Estimated by a model fitted to DFT

Within ML-r2SCAN+rVV10, cubic HfW$_2$(110) on a cubic TaIr$_3$(110) substrate is found to have a work of separation W$_{sep}$ of 6.8 J/m2.
Within ML-r2SCAN+rVV10, cubic SrTl(100) on a cubic strontium sulfide (100) substrate (remark: this method failed a lab check: work of separation) is found to have a work of separation W$_{sep}$ of 0.56 J/m2.
hexagonal hafnium diboride (11$\bar{2}$0) on a hexagonal niobium diboride (11$\bar{2}$0) substrate was studied in ML-r2SCAN+rVV10, where its work of separation W$_{sep}$ equals 6.97 J/m2.
P-3m1 TiSe2(0001) on Pnma ZrGe(001) was studied in ML-r2SCAN+rVV10, where its work of separation W$_{sep}$ equals 1.01 J/m2.
Within ML-r2SCAN+rVV10, orthorhombic YCuS$_2$(100) on a PbFCl-type calcium hydride bromide (001) substrate is found to have a work of separation W$_{sep}$ of 0.28 J/m2.
Within ML-r2SCAN+rVV10, P6222 NbGe2(0001) on R-3m RbSmS2(0001) (remark: this method failed a lab check: work of separation) is found to have a work of separation W$_{sep}$ of 0.3 J/m2.
cubic hafnium nitride (100) on an orthorhombic Cu$_2$SnTe$_3$(010) substrate was studied in ML-r2SCAN+rVV10, where its work of separation W$_{sep}$ equals 1.18 J/m2.
Within ML-r2SCAN+rVV10, cubic ZrIr$_3$(100) on a P-AuBr(001) substrate (remark: this method failed a lab check: work of separation) is found to have a work of separation W$_{sep}$ of 1.37 J/m2.
Within ML-r2SCAN+rVV10, P3121 BaZnO2(01-12) on I4/mmm Ba2PbO4(001) is found to have a work of separation W$_{sep}$ of 1 J/m2.
Within ML-r2SCAN+rVV10, orthorhombic lanthanum yttrium oxide (100) on a tetragonal InGaAs$_2$(100) [zincblende (110)] substrate is found to have a work of separation W$_{sep}$ of 1.41 J/m2.
monoclinic niobium diarsenide (20$\bar{1}$) on a hexagonal YGa$_2$(10$\bar{1}$1) substrate was studied in ML-r2SCAN+rVV10, where its work of separation W$_{sep}$ equals 2.24 J/m2.
Within ML-r2SCAN+rVV10, cubic Cu$_3$Au(111) on a trigonal CaMg$_2$As$_2$(0001) substrate (remark: this method failed a lab check: work of separation) is found to have a work of separation W$_{sep}$ of 1.4 J/m2.
Within ML-r2SCAN+rVV10, cubic yttrium antimonide (100) on a C15 NdMg$_2$(111) substrate is found to have a work of separation W$_{sep}$ of 1.38 J/m2.
Im-3m Ta(110) on R-3m BaGeF6(11-20) was studied in ML-r2SCAN+rVV10 (remark: this method failed a lab check: work of separation), where its work of separation W$_{sep}$ equals 0.77 J/m2.
Within ML-r2SCAN+rVV10, cubic ScPt$_3$(100) on a NaCl-type ThGe(100) substrate is found to have a work of separation W$_{sep}$ of 3.67 J/m2.
MoSi2-type OsAl$_2$(001) on a tetragonal actinium oxychloride (001) substrate was studied in ML-r2SCAN+rVV10, where its work of separation W$_{sep}$ equals 0.58 J/m2.
fcc copper(111) on a cubic lead selenide (110) substrate was studied in ML-r2SCAN+rVV10 (remark: this method failed a lab check: work of separation), where its work of separation W$_{sep}$ equals 1.28 J/m2.
Within ML-r2SCAN+rVV10, cubic hafnium dodecaboride (100) on a cubic AuZn(110) substrate is found to have a work of separation W$_{sep}$ of 2.2 J/m2.
Within ML-r2SCAN+rVV10, bcc tungsten(110) on an orthorhombic molybdenum trioxide (100) substrate (remark: this method failed a lab check: work of separation) is found to have a work of separation W$_{sep}$ of 2.22 J/m2.
Fm-3m Co(100) on Cmcm La3TaO7(001) was studied in ML-r2SCAN+rVV10 (remark: this method failed a lab check: work of separation), where its work of separation W$_{sep}$ equals 1.29 J/m2.
P63/mmc SrAgP(10-14) on Pm-3m CsAu(110) was studied in ML-r2SCAN+rVV10, where its work of separation W$_{sep}$ equals 0.77 J/m2.
Within ML-r2SCAN+rVV10, cubic ZrRu(110) on a WC-type zirconium monotelluride (10$\bar{1}$1) substrate is found to have a work of separation W$_{sep}$ of 2.81 J/m2.
cubic niobium-tin(100) on a cubic strontium titanate (100) substrate was studied in ML-r2SCAN+rVV10 (remark: this method failed a lab check: work of separation), where its work of separation W$_{sep}$ equals 2.68 J/m2.
Within ML-r2SCAN+rVV10, titanium disilicide (001) (C49 structure) with a cerium(001) overlayer (remark: this method has passed no lab check, and failed one on pairs that react) is found to have a work of separation W$_{sep}$ of 2.68 J/m2.